Surrogate-model predictions for materials that may not exist

[ML-r2SCAN] Pb2(PO4)3 in F-43m: G = 25.7 GPa